Formula & Space group & Theory & Result \\
\hline
Ag$_2$O(O$_2$) & P2/c & ML-r²SCAN+rVV10 & elastic modulus 89 GPa \\
TaZn$_8$Cr$_3$Ni & Amm2 & ML-r²SCAN & resistivity–mean free path product along the worst axis 58 ×10⁻¹⁶ Ω m² \\
Ta$_2$Zn$_3$Si$_4$ & C2/m & ML-r²SCAN & second-order elastic constant C$_{13}$ 78 GPa \\
Sc$_4$MnSe$_7$ & Cm & ML-r²SCAN+rVV10 shifted to the HSE06 gap & refractive index n (λ → ∞) 2.9 \\
Ca$_2$YAg$_3$ & P4/mmm & ML-r²SCAN & interband imaginary permittivity ε″ at 1.5 eV 5.6 \\
Rb$_3$YbF$_6$ & C2/m & ML-r²SCAN shifted to the HSE06 gap & refractive index n (λ → ∞) 1.37 \\
Li$_2$ZnPbBr$_6$ & R3 & ML-r²SCAN+SOC & spin splitting Δ$_{CB}$ 67 meV \\
FeCr8Mo7F48 & R-3 & ML-r²SCAN & energy gain of the FM state over the most stable alternative spin configuration -22 meV per magnetic atom \\
La$_7$Co$_2$In$_2$ & Cmmm & ML-r²SCAN & spectral reflectance R(λ) at 550 nm 55 % \\
ZnAuGa & I4mm & ML-r²SCAN & second-order elastic constant C$_{44}$ 26 GPa \\
Al$_{31}$RhO$_{48}$ & R3 & ML-r²SCAN & vibrational free energy at 1000 K -97 meV atom⁻¹ \\
SrYAs$_2$Ge$_2$ & P-3m1 & ML-r²SCAN & ħω_p,min 2.7 eV \\